Values estimated by a neural network for possibly hypothetical materials (not calculations):

| crystal | functional | remark | estimated Tauc optical gap [eV] |
|---|---|---|---|
| amorphous In40Sn27P22Mg11 oxide | ML-r²SCAN with HSE06's shift | a learned potential made the glass; this method failed a lab check | 3.10 |
| a-Si0.48Al0.31Ca0.21O0.818N0.545 | ML-r²SCAN with HSE06's shift | a learned potential made the glass; this method failed a lab check | 5.11 |
| amorphous N92Y8 oxide | ML-r²SCAN with HSE06's shift | a learned potential made the glass; this method failed a lab check | 4.47 |
| amorphous Hf70Ti16Y14 oxide | ML-r²SCAN with HSE06's shift | a learned potential made the glass; this method failed a lab check | 4.39 |
| a-(SiO2)0.473(La2O3)0.183(BaO)0.189(SrO)0.154 | ML-r²SCAN with HSE06's shift | a learned potential made the glass; this method failed a lab check | 5.86 |
| amorphous Ge53Ta47 oxide | ML-r²SCAN with HSE06's shift | a learned potential made the glass; this method failed a lab check | 4.99 |
| amorphous Si87Te13 oxide | ML-r²SCAN with HSE06's shift | a learned potential made the glass; this method failed a lab check | 4.89 |
| a-Ge13Sb11Te20Se56 | ML-r²SCAN with HSE06's shift | a learned potential made the glass; this method failed a lab check | 1.19 |
| amorphous Al56Zr40Nb4 oxide | ML-r²SCAN with HSE06's shift | a learned potential made the glass; this method failed a lab check | 4.85 |
| amorphous Cu36As27Y22B15 oxide | ML-r²SCAN with HSE06's shift | a learned potential made the glass; this method failed a lab check | 4.20 |
| amorphous Sc61Si30Ta9 oxide | ML-r²SCAN with HSE06's shift | a learned potential made the glass; this method failed a lab check | 5.52 |
| a-Al0.67Si0.2Hf0.08La0.05O0.704N0.624 | ML-r²SCAN with HSE06's shift | a learned potential made the glass; this method failed a lab check | 4.51 |
| a-Si14Se86 | ML-r²SCAN with HSE06's shift | a learned potential made the glass; this method failed a lab check | 1.63 |
| a-(La2O3)0.504(HfO2)0.346(SiO2)0.15 | ML-r²SCAN with HSE06's shift | a learned potential made the glass; this method failed a lab check | 5.36 |
| a-(TiO2)0.66(SiO2)0.277(La2O3)0.064 | ML-r²SCAN with HSE06's shift | a learned potential made the glass; this method failed a lab check | 4.27 |
| amorphous Hf82P10B8 oxide | ML-r²SCAN with HSE06's shift | a learned potential made the glass; this method failed a lab check | 5.63 |
| a-(WO3)0.667(Nb2O5)0.333 | ML-r²SCAN with HSE06's shift | a learned potential made the glass; this method failed a lab check | 3.99 |
| a-(SrO)0.434(CaO)0.361(Nb2O5)0.108(Al2O3)0.096 | ML-r²SCAN with HSE06's shift | a learned potential made the glass; this method failed a lab check | 4.73 |
| amorphous Si16Te15Se69 | ML-r²SCAN with HSE06's shift | a learned potential made the glass; this method failed a lab check | 1.30 |
| amorphous Ba59As41 oxynitride with 36% N | ML-r²SCAN with HSE06's shift | a learned potential made the glass; this method failed a lab check | 3.20 |
| amorphous Ge47Si13In18S22 | ML-r²SCAN with HSE06's shift | a learned potential made the glass; this method failed a lab check | 0.53 |
| amorphous Si32Sb8Se60 | ML-r²SCAN with HSE06's shift | a learned potential made the glass; this method failed a lab check | 2.07 |
| amorphous Ni68B16Zr16 oxide | ML-r²SCAN with HSE06's shift | a learned potential made the glass; this method failed a lab check | 4.44 |
| a-As55Te8Se37 | ML-r²SCAN with HSE06's shift | a learned potential made the glass; this method failed a lab check | 1.18 |